Machine-learning estimates, not calculations

According to estimated r2SCAN+rVV10, MAX-phase V2GaC (0001) covered by CsCl-type TmTl (111) has a work of separation of 2.97 J/m².
According to estimated r2SCAN+rVV10, Fm-3m TaN(100) on P3m1 CuScS2(11-20) (remark: this method failed a lab check: work of separation) has a work of separation of 1.65 J/m².
According to estimated r2SCAN+rVV10, tetragonal CuAu (101) covered by monoclinic Ta6S (001) has a work of separation of 4.13 J/m².
At the estimated r2SCAN+rVV10 level, rhombohedral GaF3 (0001) covered by trigonal CaMg2Sb2 (0001) shows a work of separation of 2.04 J/m².
According to estimated r2SCAN+rVV10, P63/mcm Sc5Si3(0001) on P6422 TaSi2(0001) has a work of separation of 3.13 J/m².
According to estimated r2SCAN+rVV10, hexagonal K3P (10-10) covered by orthorhombic LaYO3 (110) has a work of separation of 0.77 J/m².
According to estimated r2SCAN+rVV10, Fm-3m Th(100) on Fm-3m Ir(100) has a work of separation of 5.07 J/m².
At the estimated r2SCAN+rVV10 level, α-Pt2Si (100) covered by CrB-type NiB (111) shows a work of separation of 2.81 J/m².
According to estimated r2SCAN+rVV10, half-Heusler DyNiSb (100) covered by β-Mo2N (001) (remark: this method failed a lab check: work of separation) has a work of separation of 2.91 J/m².
According to estimated r2SCAN+rVV10, anti-ThCr2Si2-type Gd2BiO2 (101) covered by orthorhombic PtSi (100) has a work of separation of 1.73 J/m².
At the estimated r2SCAN+rVV10 level, P63/mmc Hf2S(10-10) on Fm-3m Ni(110) shows a work of separation of 4.06 J/m².
At the estimated r2SCAN+rVV10 level, α-Pt2Si (100) covered by cubic LaPd3 (111) shows a work of separation of 2.85 J/m².
At the estimated r2SCAN+rVV10 level, orthorhombic BaZnF4 (010) covered by rhombohedral Ti8C5 (01-15) (remark: this method failed a lab check: work of separation) shows a work of separation of 0.94 J/m².
At the estimated r2SCAN+rVV10 level, ferroelectric orthorhombic ZrO2 (110) covered by C15 HfMo2 (110) (remark: this method failed a lab check: work of separation) shows a work of separation of 3.04 J/m².
At the estimated r2SCAN+rVV10 level, tetragonal Zr5Te4 (110) covered by cubic LaRu2 (100) shows a work of separation of 1.88 J/m².
At the estimated r2SCAN+rVV10 level, tetragonal Na2HgO2 (001) covered by cubic SrN2O6 (100) shows a work of separation of 0.27 J/m².
According to estimated r2SCAN+rVV10, α-V2C (010) covered by tetragonal Ni2B (101) has a work of separation of 4.8 J/m².
At the estimated r2SCAN+rVV10 level, CsCl-type SmRh (100) covered by tetragonal Nb5Te4 (110) shows a work of separation of 2.1 J/m².
According to estimated r2SCAN+rVV10, trigonal Er2O2Se (0001) covered by tetragonal TiSb2 (110) (remark: this method failed a lab check: work of separation) has a work of separation of 0.96 J/m².
At the estimated r2SCAN+rVV10 level, cubic TmMg (100) covered by cubic NiAl (110) shows a work of separation of 2.84 J/m².
According to estimated r2SCAN+rVV10, hexagonal Ti2GaC (0001) covered by tetragonal TiAlN2 (001) [rock salt (100)] has a work of separation of 3.42 J/m².
At the estimated r2SCAN+rVV10 level, Fm-3m Au(110) on I4/mcm Fe2B(101) shows a work of separation of 2.93 J/m².
At the estimated r2SCAN+rVV10 level, P6/mmm BaAg5(0001) on Pm-3n Mo3Ga(110) shows a work of separation of 2.61 J/m².
According to estimated r2SCAN+rVV10, P42/mnm CoF2(101) on P-3m1 Mg3Sb2(10-11) has a work of separation of 0.86 J/m².